# Machine-learning estimates (not first-principles results)

* Ni2TcSb in P4/nmm, (001) surface: ML-RPBE DFT-RPBE adsorption energy E_ads of O 1.70 eV
* V5Ga2Ge in I4/mcm, (100) surface: ML-DFT (r2SCAN) r²SCAN adsorption energy of HCOO -3.58 eV
* HgZn2SiS5 in P-1, (1-11) surface: ML-RPBE RPBE Ead(CO) -0.27 eV
* (211) V3Se surface in Pm-3n: an ML model of the study of adsorption in HSE06+D4 (starting from r²SCAN's structures) HSE06-D4 adsorption energy of OH -2.27 eV
* MnFe4Co6Si in C2/m, (101) surface: ML-DFT (r2SCAN) Ead of H using r²SCAN -0.75 eV
* GaZr4Se8 in R-3m, (0001) surface: ML-DFT (r2SCAN) Ead of H using r²SCAN 0.64 eV
* (021) CaFe2In3 surface in Cmcm: an ML model of the study of adsorption in HSE06+D4 (starting from r²SCAN's structures) HSE06-D4 adsorption energy of OH -1.46 eV
* (100) Ag8Zn4In surface in C2/m: an ML model of the study of adsorption in HSE06 (starting from r²SCAN's structures) O adsorption energy (HSE06) 1.06 eV
* (201) Fe6Pt4C surface in P4/m: an ML model of the study of adsorption in HSE06+D4 (starting from r²SCAN's structures) ΔE_S* (HSE06+D4) -2.17 eV
* (010) TiRu5Ga6 surface in Immm: ML-RPBE DFT-RPBE adsorption energy E_ads of H -0.24 eV
* Ni6AlSi in P4/mmm, (110) surface: ML-RPBE DFT-RPBE adsorption energy E_ads of H -0.61 eV
* (110) MnBi2 surface in I4/mcm: ML-DFT (r2SCAN) Ead of C using r²SCAN 3.63 eV
* (110) FeGe surface in P4/nmm: an ML model of the study of adsorption in HSE06+D4 (starting from r²SCAN's structures) ΔE_O* (HSE06+D4) 0.15 eV
* (10-14) Ti2RhC surface in R-3m: ML-RPBE DFT-RPBE adsorption energy E_ads of O -1.83 eV
* (0001) Cu5Bi3Te5As2 surface in R-3m: ML-RPBE DFT-RPBE adsorption energy E_ads of N 1.92 eV
* (001) Ta3Sb2S2 surface in C2/m: ML-RPBE DFT-RPBE adsorption energy E_ads of Cl -0.54 eV